Machine-learning estimates, not calculations

{"compound": "interface between silver (111) and Si-terminated trimolybdenum silicide (110) (A15 type)", "method": "ML-predicted r2SCAN+rVV10", "remark": "this method has passed no lab check, and failed one on pairs that react", "work of separation [J/m²]": 2.3}
{"compound": "titanium disilicide (111) (Fddd)/orthorhombic dinickel germanide (101) junction", "method": "ML-predicted r2SCAN+rVV10", "work of separation [J/m²]": 3.02}
{"compound": "monoclinic molybdenum dioxide (100)/rhombohedral KLaTe2 (0001) junction", "method": "ML-predicted r2SCAN+rVV10", "remark": "this method failed a lab check: work of separation", "work of separation [J/m²]": 0.29}
{"compound": "rhombohedral Ti8C5 (01-15)/hexagonal magnesium (10-10) junction", "method": "ML-predicted r2SCAN+rVV10", "work of separation [J/m²]": 2.49}
{"compound": "interface between copper (111) and silicon carbide (110) (zinc blende structure)", "method": "ML-predicted r2SCAN+rVV10", "remark": "this method failed its lab check", "work of separation [J/m²]": 2.83}
{"compound": "hexagonal zinc (0001)/cubic V3Sb (100) junction", "method": "ML-predicted r2SCAN+rVV10", "work of separation [J/m²]": 2.74}
{"compound": "L12 NbIr3 (111)/orthorhombic aluminum tetraoxycarbide (010) junction", "method": "ML-predicted r2SCAN+rVV10", "remark": "this method failed a lab check: work of separation", "work of separation [J/m²]": 1.59}
{"compound": "I4/mcm Nb5Si3(100) on Pm-3m TbZn(100)", "method": "ML-predicted r2SCAN+rVV10", "work of separation [J/m²]": 3.37}
{"compound": "hexagonal niobium gallium carbide (0001)/scheelite calcium tungstate (101) junction", "method": "ML-predicted r2SCAN+rVV10", "remark": "this method failed a lab check: work of separation", "work of separation [J/m²]": 1.62}
{"compound": "β-W (100)/hexagonal LaGa2 (0001) junction", "method": "ML-predicted r2SCAN+rVV10", "work of separation [J/m²]": 3.96}
{"compound": "cubic TiPtGe (110)/cubic beryllium selenide (110) junction", "method": "ML-predicted r2SCAN+rVV10", "work of separation [J/m²]": 1.12}
{"compound": "hexagonal hafnium (10-11)/tetragonal V8N (110) junction", "method": "ML-predicted r2SCAN+rVV10", "work of separation [J/m²]": 4.13}